Output of a DFT surrogate for materials that may not exist:

1. orthorhombic potassium gold tantalum sulfide (K₂AuTaS₄) in #70: ML-r²SCAN+rVV10 effective mass of electrons 1.6 m_e
2. monoclinic Ba₂Co₂ClF₇ in #11: ML-r²SCAN+U effective mass of electrons 40 m_e
3. Na2YCrF8 in Cmmm: ML-r²SCAN+U effective mass of electrons 9 m_e
4. tetragonal RbLi₂SbS₄ in #121: ML-r²SCAN+rVV10 effective mass of electrons 0.8 m_e
5. tetragonal Ba₃Na₅Sr₆PI₂₀ in #127: ML-r2SCAN effective mass of electrons 0.9 m_e
6. monoclinic LaCoTeO₆ in #11: ML-r²SCAN+U effective mass of electrons 9 m_e
7. triclinic C₈H₁₂I₂N₄Se₂ in #2: ML-r²SCAN+rVV10 effective mass of electrons 4 m_e
8. orthorhombic silver lead chloride (Ag₃Pb₂Cl₇) in #36: ML-r²SCAN+rVV10 effective mass of electrons 1.2 m_e
9. orthorhombic rubidium neptunium fluoride (RbNpF₄) in #65: ML-r2SCAN effective mass of electrons 8 m_e
10. orthorhombic yttrium zirconium oxide (Y₂Zr₃O₉) in #62: ML-r2SCAN effective mass of electrons 1.0 m_e
11. monoclinic C₅H₅Cl₅O in #11: ML-r²SCAN+rVV10 effective mass of electrons 4 m_e
12. monoclinic Sr₁₄Y₁₄Ga₂Se₂₁O₁₇ in #12: ML-r2SCAN effective mass of electrons 0.5 m_e
13. monoclinic barium gadolinium tantalum oxide (Ba₂GdTaO₆) in #12: ML-r²SCAN+rVV10 effective mass of electrons 0.7 m_e
14. monoclinic Ca₂MgBi₂ intermetallic in #14: ML-r²SCAN+rVV10 effective mass of electrons 0.5 m_e
15. tetragonal rubidium calcium hydride (Rb₂CaH₄) in #139: ML-r2SCAN effective mass of electrons 0.7 m_e
16. monoclinic titanium iron nickel fluoride (Ti₃Fe₄Ni₃F₂₉) in #15: ML-r²SCAN+U effective mass of electrons 28 m_e
17. trigonal BAsO₄ in #156: ML-r2SCAN effective mass of electrons 0.6 m_e
18. YHf10CoW3N21 in R3m: ML-r2SCAN effective mass of electrons 2.3 m_e
19. monoclinic Rb₁₆I₄Br₉Cl₃ in #13: ML-r²SCAN+rVV10 effective mass of electrons 0.4 m_e
20. cubic gallium tantalum fluoride (GaTaF₆) in #206: ML-r2SCAN effective mass of electrons 8 m_e
21. monoclinic Cs₂Rb₃In₅Pt₄Br₆ in #8: ML-r²SCAN+rVV10 effective mass of electrons 0.5 m_e
22. orthorhombic barium indium lanthanum telluride (Ba₂InLaTe₅) in #36: ML-r²SCAN+rVV10 effective mass of electrons 0.26 m_e
23. orthorhombic KPbIF₂ in #63: ML-r2SCAN effective mass of electrons 0.6 m_e
24. Bi6P4Se6O9 in R3: ML-r²SCAN+rVV10 effective mass of electrons 0.7 m_e